Values estimated by a neural network for possibly hypothetical materials:

We ran ML-r2SCAN on YAl3(BO3)4 (YAB) [C2/c] and found that its electron effective mass is 2.48 electron masses.

We ran ML-RPBE on a (02-21) slab of Sn2TaO6 [R3] and found that its adsorption energy of CO by RPBE is -0.31 eV.

We ran ML-HSE06 on amorphous Ga25Ge4Se71 (remark: a learned potential made the glass) and found that its predicted gap without tail states is 1.99 eV.

We ran ML-r²SCAN with hybrid band edges on amorphous Tb0.7Ga0.3O1.5 on monolayer WSe2 (remark: a learned potential made the glass; this method failed a lab check; 4f levels left out) and found that its electron barrier is 2.01 eV.

We ran ML-r²SCAN+rVV10 with HSE06 band edges on cubic CaTe (100) grown on hexagonal Ba4Ta2O9 (0001) and found that its valence offset (film less substrate) is 0.45 eV.

We ran ML-r2SCAN on Sr2PdZn2 [C2/m] and found that its predicted band gap is 0.00 eV.

When monolayer MoSi2N4 on IrTe2 is calculated with ML-r²SCAN+rVV10 with HSE06 band edges (remark: this method failed a lab check), the electron barrier is 1.37 eV.

When the (111) surface of Sb5Se2 [C2/c] is calculated with an ML model of the study of adsorption in HSE06+D4 (starting from r²SCAN's structures), the adsorption energy of F by HSE06+D4 is -0.28 eV.

We ran ML-HSE06 on a (0 1 0) slab of YSiAs3 [P21/c] (from the bulk band edges) and found that its ionization energy is 4.92 eV.

We ran ML-r²SCAN+rVV10 on a body-centered tetragonal In (101)/hexagonal SrCuAs (0001) stack (remark: this method failed a lab check) and found that its work of separation is 1.08 J/m².

We ran ML-r2SCAN on CaGa2O4 (calcium gallate) [Imma] and found that its electronic permittivity is 3.79.

We ran ML-r2SCAN on AcAlH6 [R-3m] and found that its electron effective mass is 0.40 electron masses.

We ran ML-r2SCAN on a (0 1 1) slab of Ca6Pd5 [Immm] and found that its work function is 2.71 eV.

We ran ML-r²SCAN+rVV10 on (HfO2)0.542(Al2O3)0.155(Y2O3)0.135(SiO2)0.168 glass (remark: a learned potential made the glass) and found that its density is 6.40 g/cm³.

We ran ML-r²SCAN+rVV10 on CaYAgS3 [P21/m] and found that its hole mass is 0.89 m_e.

We ran ML-r2SCAN on BaFe2Ge2 [I4/mmm] and found that its formation energy is -0.25 eV per atom.

We ran ML-r2SCAN on SiO2/HfO2 (amorphous, oxide dipole layer with B/Ta = 50/50) (remark: a learned potential made the glass; this method failed a lab check; the HfO2 is largely crystalline) and found that its threshold shift is -0.218 V.

When C on As's site in InAs [F-43m] is calculated with ML-HSE06 (remark: further charges may be stable), the transition level above valence band (0/-1) is 0.03 eV.

We ran ML-HSE06 + SOC on the CdS0.75Te0.25/Al0.5625Ga0.4375As0.4375Sb0.5625 heterojunction (substrate: InAs(001)) (remark: this method failed a lab check) and found that its hole barrier from the first layer into the second is -1.00 eV.

When Pm-3m HoRh(110) on I-4 Ni3P(110) is calculated with ML-r²SCAN+rVV10 (remark: this method failed a lab check), the work of separation is 3.00 J/m².

We ran ML-r²SCAN+rVV10 on amorphous Bi25Sn38S37 (remark: a learned potential made the glass) and found that its formation energy is -0.19 eV/atom.

We ran ML-r²SCAN with HSE06 band edges on a vacancy on the boron sublattice in Na8Al2B6TeSe3S12 [I4mm] (at the chemical potential limit most favorable to the defect) (remark: further charges may be stable) and found that its formation energy with Fermi level in mid gap is 1.63 eV.

We ran ML-HSE06 on C24H38Cu4Ir6B4O4 [P-1] and found that its predicted band gap is 2.63 eV.

When BaGdZn2Ge2 [P63/mmc] is calculated with ML-r2SCAN, the formation energy is -0.67 eV per atom.